ML-r2SCAN+rVV10 predicts that Na$_3$InTe$_3$ [P2$_1$/c] has a valence-band hole effective mass of 1.25 m_0.
ML-r²SCAN gives NaTbV$_4$O$_{12}$ [P2$_1$] a valence-band hole effective mass of 13.0 m_0.
ML-r2SCAN+rVV10 predicts that Fr$_6$SF$_4$ [I4$_1$/a] has a valence-band hole effective mass of 5.6 m_0.
ML-r²SCAN predicts that K$_2$CsBAs$_2$O$_8$ [P2$_1$/c] has a valence-band hole effective mass of 22.6 m_0.
ML-r²SCAN predicts that TiAlCrCl$_6$ [P4$_2$nm] has a valence-band hole effective mass of 9.5 m_0.
ML-r2SCAN+rVV10 gives RbTlCdS$_3$ [Cc] a valence-band hole effective mass of 1.57 m_0.
ML-r²SCAN predicts that Y2Tl2Si2PoO10 [P-1] has a valence-band hole effective mass of 3.3 m_0.
ML-HSE06 with spin-orbit coupling where it matters, averaged at 300 K, over all directions gives Ga$_2$GeS [I$\bar{4}$2d] (carriers: holes) a HSE06 mean hole effective mass m$_h$* of 0.58 m_0.
ML-r²SCAN gives Tl$_2$Ni(CN)$_4$ [P2$_1$/c] a valence-band hole effective mass of 3.4 m_0.
ML-r²SCAN predicts that K$_3$RbBi$_2$F$_{10}$ [Pnma] has a valence-band hole effective mass of 5.3 m_0.
ML-r²SCAN gives Sr$_6$Gd$_6$Y$_6$SeO$_{27}$ [P2$_1$/c] a valence-band hole effective mass of 5.0 m_0.
ML-r²SCAN predicts that smirnite (Bi$_2$O$_2$(TeO$_3$)) has a valence-band hole effective mass of 2.37 m_0.
ML-r2SCAN+rVV10 predicts that InHCl [I4/mmm] has a valence-band hole effective mass of 1.59 m_0.
ML-r2SCAN+U gives RhSeO$_4$·H$_2$O [C2/c] a valence-band hole effective mass of 3.8 m_0.
ML-r2SCAN+rVV10, averaged at 300 K gives YCuSnTe2Se [Cmcm] an avg. m$_h$* of 0.57 m_0.
ML-r2SCAN+rVV10 predicts that K$_2$LiPaTe$_4$ [P2/m] has a valence-band hole effective mass of 1.31 m_0.